The numbers that follow are not calculations or measurements: all are machine-learned estimates of what the specified method would give. Some random noise has been added.

The ML-hybrid DFT (HSE06) prediction for the binding energy (positive if they attract) (between neutral defects) of Hf on Si's site next to Zn on Si's site in diamond cubic Si (Fd-3m) is 1.3 eV.
In the case of Sb on Si's site next to interstitial Li in diamond cubic Si (Fd-3m), the pairing energy (neutral pair from neutral constituents, positive = bound) from ML-hybrid DFT (HSE06) is about 0.00 eV.
ML-hybrid DFT (HSE06) puts the total vacancy-dopant binding energy for the BSeV cluster in α-Ge (remark: all defects neutral) at 2.2 eV.
Method: ML-hybrid DFT (HSE06); property: binding energy E_b (neutral defects, energy cost of separating the pair); structure: a substitutional Pt impurity at the Ge site complexed with a substitutional Fe impurity at the Ge site in zincblende Si0.5Ge0.5 (ordered alloy); value: 0.6 eV.
Note on a complex of one vacancy and one B and two S on adjoining lattice sites in diamond cubic Si (Fd-3m): cluster binding energy (isolated neutral vacancy and dopants minus the neutral cluster) with ML-hybrid DFT (HSE06) is about 6.49 eV.
